Compound & Symmetry & Method & Bulk modulus [GPa] \\
\hline
Ca6Y2AlIn3 & P-3m1 & ML-r2SCAN & 36.7 \\
Cl4Gd2S & C2/c & ML-r2SCAN+rVV10 & 53 \\